ML estimates (not first-principles results)

CaPdF₆(12-32) with an Ag(111) overlayer by ML-r2SCAN+rVV10 with HSE06 band edges (remark: this method failed a lab check) → Ec − EF at the interface 0.91 eV
Mg2TeSe (P3m1), F on Se's site, in the growth that favours it most by ML-r2SCAN+rVV10 with HSE06 band edges (remark: further charges may be stable) → formation energy with the Fermi level at midgap 1.13 eV
Dy2TcNi2WO10 (C2) by ML-r2SCAN+U → E_f -2.45 eV/atom
tetragonal magnesium zinc telluride (Mg₃ZnTe₄) (P-4m2, tetragonal), (0 0 1) surface plane, from the bulk band edges by ML-r2SCAN+rVV10 → IP 6.11 eV
triclinic Mn₂H₁₄C₆NO₁₄F (P-1, triclinic) by ML-HSE06 → high-frequency dielectric constant ε∞ 2.41
two-layer AsSO₄(ON) by ML-r2SCAN+rVV10 (remark: this method failed a lab check) → work of separation 0.218 J/m^2
junction between SrHfO₃ and BaTi₀.₇₅Zr₀.₂₅O₃, (001) orientation, at the in-plane lattice constant of KNbO₃ by an ML model of a dielectric-dependent hybrid with spin–orbit coupling (remark: this method failed a lab check) → valence-band offset (SrHfO₃ minus BaZr₀.₂₅Ti₀.₇₅O₃) -0.51 eV
film of Sb₂S₃(100) on NbP(101) by ML-r2SCAN+rVV10 (remark: this method failed a lab check) → work of separation 1.47 J/m^2
Zr4Ti4InGa3 (I41/a) by ML-r²SCAN → plasma energy 1.89 eV
triclinic Cu1 K4 O7 Si2 (P-1, triclinic) by ML-r²SCAN → electron band mass 25.1 mₑ
rhombohedral Ca1 Mg9 Mn9 Sn1 Y4 (R-3m, rhombohedral) by ML-r²SCAN → plasma energy 1.99 eV
hexagonal yttrium iron aluminum sulfide (Y₃FeAlS₇) (P6₃, hexagonal), S vacancy (V_{S}) diffusion, ion charge: -2, path: the easiest by ML-r2SCAN on a learned potential's paths → Em 0.99 eV